Approximate values from a learned model for real and hypothetical materials

amorphous Si0.7P0.15Al0.15Ox by ML-r²SCAN with HSE06's shift (remark: a learned potential made the glass; this method failed a lab check) => estimated E_g (Tauc) 7.4 eV
amorphous Ge22Se46Ta32 by ML-r²SCAN with HSE06's shift (remark: a learned potential made the glass; this method failed a lab check) => estimated E_g (Tauc) 1.9 eV